The numbers that follow are not calculations or measurements: all are machine-learned estimates of what the specified method would give. Some random noise has been added.

The value we adopt for the surrogate HSE06 pairing energy (positive = bound) for neutral defects of the Ag-vacancy pair (AgSi–VSi) in beta-silicon nitride is 3.8 eV.
Surrogate HSE06 | La on Al's site next to interstitial Ag in wurtzite AlN (P63mc) | Eb (energy cost of separating the pair) for neutral defects | about 0.5 eV
The surrogate HSE06 result for the binding energy E$_{b}$ (neutral defects, energy cost of separating the pair) of Sn on Si's site next to interstitial Pt in beta-Si3N4 (P63/m) is about 0.95 eV.
Using surrogate HSE06, we find that the E$_{bind}$ for neutral defects (positive means attraction) for a Nb$_\text{Ti}$-V$_\text{O}$ pair in anatase titanium(IV) oxide (#141) is -0.5 eV.
Within surrogate HSE06, the binding energy (drop in energy from two distant neutral defects to one neutral pair) for 1L MoTe₂ with one manganese atom adsorbed on the sheet sitting right next to an added oxygen atom on top of the layer comes to 0.8 eV.
The E<sub>b</sub> (positive = bound) for neutral defects that surrogate HSE06 assigns to Te<sub>O</sub>–Fe<sub>i</sub> in monoclinic Ga<sub>2</sub>O<sub>3</sub> is -0.5 eV.
Note that the surrogate HSE06 pair binding energy (neutral pair from neutral constituents, > 0 is attractive) for the F–Sc complex (F_{O}–Sc_{Zn}) in indium gallium zinc oxide (P2/m, monoclinic, modeled as an ordered alloy) is 0.3 eV.
For the binding energy (positive if they attract) (between neutral defects) of the complex formed by nitrogen-site sulfur and a hydrogen interstitial (S_N–H_i) in h-boron nitride, surrogate HSE06 yields 2.4 eV.
Density functional theory with surrogate HSE06 puts the E_bind (energy cost of separating the pair) for neutral pair from neutral constituents for the Na–B complex (Na_B–B_i) in cubic boron monoarsenide (#216) at 5.0 eV.
For the pair stabilization energy (energy saved by combining two neutral defects into a neutral complex) for the chromium adatom in the first coordination shell of the bismuth-on-W substitution in 1L WSe₂, the surrogate HSE06 value is 2.4 eV.
Surrogate HSE06 pairing energy (neutral pair from neutral constituents, isolated defects minus complex) for a nearest-neighbor Zr_i–Ru_i pair in wurtzite ZnO: 0.90 eV.
In surrogate HSE06, the pair dissociation energy (energy needed to split the neutral pair into isolated neutral defects) associated with 1L WS₂ containing a single carbon adatom and the S monovacancy as nearest neighbours is 2.4 eV.
Next is a pair made of a vanadium interstitial defect and phosphorus substituting for oxygen in alpha-Al2O3, where surrogate HSE06 puts the association energy for neutral pair from neutral constituents (isolated defects minus complex) at 6.0 eV.
The surrogate HSE06 functional places the association energy (neutral pair from neutral constituents, positive if bound) for Mg substituting for Zn paired with an O vacancy defect in wurtzite OZn (P63mc, #186) at about 0.3 eV.
Property: E_bind for neutral defects (positive if bound); system: Be on B's site next to interstitial Zn in cubic BAs (F-43m); surrogate HSE06 value: about 2.7 eV.
